Q: What does ML-HSE06 hybrid DFT give for triclinic Ga₂MnSTe₃ [P1]?
A: The electronic dipole polarizability is 32.0 Å³ per formula unit.